Neither calculated nor measured, every value below is a machine-learned model's estimate of what the named method would find. Some random noise has been added.

ML-predicted HSE06 hybrid DFT puts the pairing energy (neutral defects, positive means attraction) for Pt on C's site next to interstitial Mn in C (Fd-3m) at 4.12 eV.
The ML-predicted HSE06 hybrid DFT data give the binding energy of the complex (neutral pair from neutral constituents, > 0 is attractive) for the P–Ta complex (P$_\text{In}$–Ta$_\text{Ga}$) in InGaZnO$_{4}$ (indium gallium zinc oxide) (P2/m, #10, ordered arrangement of the alloy atoms) as 0.38 eV.
The table lists the ML-predicted HSE06 hybrid DFT binding energy of the complex for neutral pair from neutral constituents (energy cost of separating the pair) for a vacancy of Ti next to Sn on Ti's site in tetragonal SrTiO3 (I4/mcm) as about -0.28 eV.
Checked the ML-predicted HSE06 hybrid DFT E_bind (neutral pair from neutral constituents, positive means attraction) for a C interstitial defect paired with an In-on-Si substitution in β-silicon nitride (P6_3/m, no. 176) and got 2.4 eV.
